Estimated by a model fitted to DFT

Crystal	Symmetry	Case	Theory	Result
2H-WSe2	-	Al-on-W substitution next to an extra F atom between lattice sites	ML-estimated HSE06	binding energy (positive if they attract) (Al_W(0) + F_i(-1) + h⁺ → Al_W–F_i(0)) 0.58 eV
rock-salt MgO	-	complex of scandium substituting for magnesium and a copper interstitial	ML-HSE06	binding energy (positive if they attract) (between neutral defects) 1.67 eV
monoclinic HfO2	-	Na on Hf's site next to Sn on Hf's site	ML-predicted HSE06	energy released by the reaction Na_Hf(+1) + Sn_Hf(0) → Na_Hf–Sn_Hf(+1) 0.17 eV
quartz-type GeO2	-	complex of Sr at a Ge site and Ti in place of one Ge atom	ML-predicted HSE06	Fermi-level-dependent binding energy at the host's own trapped hole's level 0.49 eV
zinc-blende SiGe	F-43m	interstitial K next to interstitial vanadium (V, which isn't a vacancy), an ordered alloy	surrogate hybrid DFT (HSE06)	binding energy of the complex (positive means attraction) for $\mathrm{K_{i}}^{+}$ + $\mathrm{vanadium_{i}}^{0}$ + e⁻ ⇌ ($\mathrm{K_{i}}$-$\mathrm{vanadium_{i}}$)$^{0}$ 0.44 eV
silicon	-	nearest-neighbor pair of interstitial Co and a vacancy on the Si site	ML-estimated HSE06	binding energy (positive if they attract) (v_Si(-2) + Co_i(+1) → v_Si–Co_i(-1)) 2.04 eV
wurtzite AlN	P63mc	complex of Mo in place of one Al atom and P on the N site	surrogate HSE06	binding energy (positive if they attract) (Fermi level at mid-gap) 0.7 eV
HfZrO4	Pc	nearest-neighbor pair of a lithium interstitial and scandium replacing a hafnium atom, an ordered alloy	ML-estimated HSE06	equilibrium binding energy at the conduction band's bottom 0.07 eV
h-BN	P6_3/mmc	B vacancy defect neighboring a vanadium interstitial defect	ML-estimated hybrid DFT (HSE06)	binding energy (positive if they attract) (Fermi level at mid-gap) 6 eV
crystalline InGaZnO4, with Ga and Zn ordered in rows	-	Nb_Zn-Ti_In pair	ML-predicted HSE06	binding energy (attraction positive) for Nb_Zn(+1) + Ti_In(+1) → Nb_Zn–Ti_In(+2) -0.17 eV
bixbyite In2O3	-	Be_In-Y_In pair	estimated HSE06	association energy for Be_In(0) + Y_In(0) → Be_In–Y_In(0) 0.28 eV
4H-SiC	P63mc	complex of magnesium at a silicon site and a chromium atom at an interstitial site	surrogate HSE06	fixed-charge binding energy (q = +1) 2.24 eV